Predictions of a model fitted to DFT (not first-principles results):

crystal  method  interface energy per unit area [J m-2]
AlAs(110)/Mo3Si interface  ML-r2SCAN  1.7
InGaP2(110)/Mo2C interface  ML-r2SCAN  1.4
AlP(110)/YIr2 interface  ML-r2SCAN  0.6
Zn on SiGe(110)  ML-r2SCAN  0.8
GaSb(110)/YGa interface  ML-r2SCAN  -0.1
Ca3Au on GaN(10-10)  ML-r2SCAN  0.2
NbRh3 on Ga2AsP(001)  ML-r2SCAN  0.4
Nb2AlC on Si(001)  ML-r2SCAN  0.6
GaP(001)/TiCu interface  ML-r2SCAN  -0.6
TaNi2 on ZnS(110)  ML-r2SCAN  1.2
AlGaN2(0001)/VCoSi interface  ML-r2SCAN  2.3
La2Sn5 on O-terminated diamond(001)  ML-r2SCAN  -3.6
BeTe(110)/Ti5Sn3 interface  ML-r2SCAN  0.4
Sb on ZnO(000-1)  ML-r2SCAN  1.0
AlN(000-1)/Cr interface  ML-r2SCAN  3.3
c-BN(001)/VB2 interface  ML-r2SCAN  4.3